{"formula": "tantalum iridium silicide TaIrSi3", "sg": "Cmcm, orthorhombic", "xc": "ML-r2SCAN", "permittivity at 633 nm (ε1)": 11.5}